Machine-learning estimates, not calculations

orthorhombic Ru2Si(100)/CsCl-type PrCd(100) interface | surrogate r²SCAN+rVV10 | ideal work of separation 4.46 J m⁻²
orthorhombic copper germanium telluride (010)/hexagonal nickel arsenide (10-11) interface | surrogate r²SCAN+rVV10 | ideal work of separation 1.01 J m⁻²
titanium nitride (001)–beryllium oxide (10−10) interface | surrogate r²SCAN+rVV10 (remark: this method failed a lab check: a work of adhesion's change between two substrates) | ideal work of separation 0.74 J m⁻²
trigonal silver subfluoride (01-11)/cubic cadmium sulfide (110) interface | surrogate r²SCAN+rVV10 (remark: this method failed a lab check: work of separation) | ideal work of separation 0.86 J m⁻²